Task: estimate the ML-r2SCAN+rVV10 result for amorphous SiMgON (31.9 at.% Si, 9.5 at.% Mg, 29.3 at.% O and 29.3 at.% N) (remark: a learned potential made the glass).
Answer: material density 2.83 g/cc